LaAg4In6 (P-6m2); ML-r2SCAN; reflectivity at 633 nm 72.1 %
Ba3Te10Ru (R3m, #160); ML-r2SCAN; reflectivity at 633 nm 46.3 %
HgAg4Cl7 (P-1, #2); ML-r2SCAN+rVV10; reflectivity at 633 nm 9.6 %
Rh2Al2Y3LaBa2 (I4/mmm, #139); ML-r2SCAN; reflectivity at 633 nm 51.7 %